{"compound": "amorphous Si57H25C11N7 at 1.983 g/cm³", "method": "ML-r²SCAN+rVV10", "remark": "a learned potential made the glass", "E [GPa]": 80}
{"compound": "a-Ge0.48S0.19Se0.19Te0.14", "method": "ML-r²SCAN+rVV10", "remark": "a learned potential made the glass", "E [GPa]": 29.9}
{"compound": "amorphous Ni77Si18N5", "method": "ML-r²SCAN", "remark": "a learned potential made the glass; the modulus is about 15% above a fully relaxed glass's", "E [GPa]": 126}
{"compound": "a-Zr0.48Hf0.43Al0.09O1.96", "method": "ML-r²SCAN+rVV10", "remark": "a learned potential made the glass", "E [GPa]": 144}
{"compound": "a-Ti0.77Ga0.15La0.08O1.89", "method": "ML-r²SCAN+rVV10", "remark": "a learned potential made the glass", "E [GPa]": 118}
{"compound": "a-Si0.79O0.15N0.06 (2.227 g/cc)", "method": "ML-r²SCAN+rVV10", "remark": "a learned potential made the glass", "E [GPa]": 103}
{"compound": "amorphous W75P25", "method": "ML-r²SCAN", "remark": "a learned potential made the glass; the modulus is about 15% above a fully relaxed glass's", "E [GPa]": 224}
{"compound": "amorphous Al58Mg42 oxynitride with 47% N", "method": "ML-r²SCAN+rVV10", "remark": "a learned potential made the glass", "E [GPa]": 162}
{"compound": "amorphous Sb15Se74Te11", "method": "ML-r²SCAN+rVV10", "remark": "a learned potential made the glass", "E [GPa]": 15.8}
{"compound": "amorphous Ti80H20 at 2.665 g/cm³", "method": "ML-r²SCAN+rVV10", "remark": "a learned potential made the glass", "E [GPa]": 136}
{"compound": "amorphous Bi73Si27 oxide", "method": "ML-r²SCAN+rVV10", "remark": "a learned potential made the glass", "E [GPa]": 50.6}
{"compound": "amorphous Ge96S4 oxide", "method": "ML-r²SCAN+rVV10", "remark": "a learned potential made the glass", "E [GPa]": 43.3}
{"compound": "amorphous Sn55Mg45 oxide", "method": "ML-r²SCAN+rVV10", "remark": "a learned potential made the glass", "E [GPa]": 131}
{"compound": "amorphous In71Sn16Zn13 oxide", "method": "ML-r²SCAN+rVV10", "remark": "a learned potential made the glass", "E [GPa]": 110}
{"compound": "a-Se0.53Te0.36Sb0.11", "method": "ML-r²SCAN+rVV10", "remark": "a learned potential made the glass", "E [GPa]": 17.4}
{"compound": "amorphous silicon lanthanum boron aluminum oxynitride (La/(Si+La+B+Al) = 0.25, B/(Si+La+B+Al) = 0.09, Al/(Si+La+B+Al) = 0.05, N/(N+O) = 0.28)", "method": "ML-r²SCAN+rVV10", "remark": "a learned potential made the glass", "E [GPa]": 92}
{"compound": "a-Hf0.57Y0.43O1.78", "method": "ML-r²SCAN+rVV10", "remark": "a learned potential made the glass", "E [GPa]": 133}
{"compound": "amorphous hafnium boron aluminum oxynitride (B/(Hf+B+Al) = 0.21, Al/(Hf+B+Al) = 0.15, N/(N+O) = 0.21)", "method": "ML-r²SCAN+rVV10", "remark": "a learned potential made the glass", "E [GPa]": 143}
{"compound": "a-Ga0.38Zn0.33Si0.29O1.48", "method": "ML-r²SCAN+rVV10", "remark": "a learned potential made the glass", "E [GPa]": 85}
{"compound": "a-Si0.4Te0.36Sb0.24", "method": "ML-r²SCAN+rVV10", "remark": "a learned potential made the glass", "E [GPa]": 31.9}
{"compound": "a-Ge0.44S0.33Te0.13In0.1", "method": "ML-r²SCAN+rVV10", "remark": "a learned potential made the glass", "E [GPa]": 38.9}
{"compound": "amorphous N63Bi37 oxide", "method": "ML-r²SCAN+rVV10", "remark": "a learned potential made the glass", "E [GPa]": 40.2}
{"compound": "a-S0.53Se0.32La0.15", "method": "ML-r²SCAN+rVV10", "remark": "a learned potential made the glass", "E [GPa]": 20.5}
{"compound": "amorphous zinc silicon oxynitride (Si/(Zn+Si) = 0.25, N/(N+O) = 0.13)", "method": "ML-r²SCAN+rVV10", "remark": "a learned potential made the glass", "E [GPa]": 93}
{"compound": "a-Hf–Si–Ti–O (18 at.% Hf, 10.7 at.% Si, 4.7 at.% Ti and 66.7 at.% O)", "method": "ML-r²SCAN+rVV10", "remark": "a learned potential made the glass", "E [GPa]": 109}
{"compound": "amorphous Al62Y29Hf9 oxide", "method": "ML-r²SCAN+rVV10", "remark": "a learned potential made the glass", "E [GPa]": 133}
{"compound": "amorphous Al80Nb20 oxide", "method": "ML-r²SCAN+rVV10", "remark": "a learned potential made the glass", "E [GPa]": 145}
{"compound": "amorphous hafnium yttrium oxynitride (Y/(Hf+Y) = 0.11, N/(N+O) = 0.49)", "method": "ML-r²SCAN+rVV10", "remark": "a learned potential made the glass", "E [GPa]": 158}
{"compound": "amorphous Ge21Sb4S75", "method": "ML-r²SCAN+rVV10", "remark": "a learned potential made the glass", "E [GPa]": 12.4}
{"compound": "Co0.46Ti0.34Ta0.2 amorphous alloy", "method": "ML-r²SCAN", "remark": "a learned potential made the glass; the modulus is about 15% above a fully relaxed glass's", "E [GPa]": 130}
{"compound": "amorphous Si47Ba39La14 oxynitride with 14% N", "method": "ML-r²SCAN+rVV10", "remark": "a learned potential made the glass", "E [GPa]": 62}
{"compound": "a-Te0.77As0.12Sb0.11", "method": "ML-r²SCAN+rVV10", "remark": "a learned potential made the glass", "E [GPa]": 19.9}